Machine-learning estimates, not calculations

crystal; space group; system; functional; result
monoclinic Ga2O3; -; complex of a Mo substitutional on Ga and a vanadium interstitial defect; ML-HSE06; binding energy (positive if they attract) (Mo_Ga(0) + vanadium_i(+1) → Mo_Ga–vanadium_i(+1)) 0.46 eV
alpha-Al2O3; R-3c; Fe on Al's site next to a vacancy of Al; ML-estimated HSE06; binding energy (positive if they attract) (Fe_Al(0) + v_Al(-1) → Fe_Al–v_Al(-1)) 1.25 eV